Estimates for ideal, clean interfaces

orthorhombic PdS2(001) covered by cubic MgAu(111); estimated r2SCAN+rVV10 (remark: this method failed a lab check: work of separation); work of separation 0.93 J/m²